# Neural-network predictions for known or invented materials (not calculations)

FeCo8Ir2 (space group C2/m); ML-r²SCAN; plasma frequency 4.78 eV
Sr2GaTaO6 (strontium gallium tantalate) (space group Fm-3m); ML-r²SCANh; low-frequency dielectric constant 28.4